Surrogate-model predictions

With ML-estimated HSE06, we obtain for the nearest-neighbour pair of a vacancy left by a missing N atom and substitutional F on the N site in BN (F-43m) a pair binding energy (F_N(+1) + v_N(+1) → F_N–v_N(+2)) of 0.05 eV.

With ML-HSE06, we obtain for Si substituting for O directly beside a single Zn atom replacing Al in α-Al2O3 (R-3c) a binding energy of the complex formed via Si_O(+2) + Zn_Al(-1) → Si_O–Zn_Al(+1) of 1.75 eV.

Calculations on Zr occupying one Zn site and Re substituting for Zn side by side in wurtzite ZnO with estimated HSE06 yield a binding energy (positive if they attract) (Re_Zn(+1) + Zr_Zn(+2) + e⁻ → Re_Zn–Zr_Zn(+2)) of -0.33 eV.

With ML-HSE06, we obtain for C on Ga's site next to interstitial Li in wurtzite GaN (P63mc) a binding energy for C_Ga(+1) + Li_i(+1) + 2 e⁻ → C_Ga–Li_i(0) of 0.95 eV.

Calculations on a complex of a N interstitial and a Si interstitial in Si-I with surrogate HSE06 yield a binding energy with pair and constituents neutral of 3.02 eV.

With estimated HSE06, we obtain for a nearest-neighbor pair of a germanium atom occupying a zirconium site and barium in place of one zirconium atom in monoclinic ZrO2 a binding energy (positive if they attract) (between neutral defects) of 1.46 eV.

With ML-estimated HSE06, we obtain for a complex of a C_Si substitution and a F interstitial in 3C-SiC a stabilization energy of the pair in C_Si(0) + F_i(-1) → C_Si–F_i(-1) of -0.1 eV.

Calculations on a single C interstitial with K at an interstitial site as its nearest neighbour in diamond (C) with ML-predicted HSE06 yield a binding energy (positive if they attract) (C_i(-2) + K_i(+1) → C_i–K_i(-1)) of 4.84 eV.

With ML-estimated HSE06, we obtain for W substituting for Ca immediately neighbouring P substituting for F in cubic CaF2 a binding energy associated with P_F(-2) + W_Ca(-2) → P_F–W_Ca(-4) of 0.51 eV.

With ML-estimated HSE06, we obtain for tungsten replacing an indium atom beside molybdenum substituting for indium in bixbyite In2O3 a pair binding energy at total charge +4 of -0.9 eV.

Calculations on a single O interstitial and a vacant Ga site side by side in InGaZnO4 (P2/m) (an ordered alloy) with ML-estimated HSE06 yield a binding energy (positive if they attract) (v_Ga(-2) + O_i(0) → v_Ga–O_i(-2)) of 1.55 eV.

Calculations on In on Ga's site next to Ti on Ga's site in zinc-blende GaP with ML-predicted HSE06 yield a E_B (neutral) of 0.06 eV.